# Output of a DFT surrogate for real and hypothetical materials

ML-r2SCAN meta-GGA run on SrTa electrode on a-HfO2 (remark: a learned potential made the glass; this method failed a lab check) finished: effective work function = 3.24 eV
ML-r2SCAN meta-GGA run on crystalline Ti3AlC4 electrode on a-HfO2 (remark: a learned potential made the glass; this method failed a lab check) finished: effective work function = 3.52 eV
ML-r2SCAN meta-GGA run on Co3Sr electrode on a-SiO2 (remark: a learned potential made the glass; this method failed a lab check) finished: effective work function = 2.94 eV
ML-r2SCAN meta-GGA run on crystalline MoPd electrode on a-Al2O3 (remark: a learned potential made the glass; this method failed a lab check) finished: effective work function = 4.63 eV
ML-r2SCAN meta-GGA run on CoTc electrode on a-ZrO2 (remark: a learned potential made the glass; this method failed a lab check) finished: effective work function = 4.33 eV
ML-r2SCAN meta-GGA run on Nb3Lu electrode on a-ZrO2 (remark: a learned potential made the glass; this method failed a lab check) finished: effective work function = 3.66 eV
ML-r2SCAN meta-GGA run on Ta3Cu electrode on a-HfO2 (remark: a learned potential made the glass; this method failed a lab check) finished: effective work function = 3.79 eV
ML-r2SCAN meta-GGA run on BiZn electrode on a-SiO2 (remark: a learned potential made the glass; this method failed a lab check) finished: effective work function = 4.09 eV